Surrogate-model predictions (not first-principles results).

formula, symmetry, functional, energy difference between the first and second conduction bands [eV]
Y3ONTe2, C2/m, ML-r2SCAN, 0.2
HfTi2O6, Ibam, ML-r2SCAN, 0.1
Ca2SrSb2, P-3m1, ML-r2SCAN+rVV10, 1.0
SnAs2O4, P21/c, ML-r2SCAN, 0.0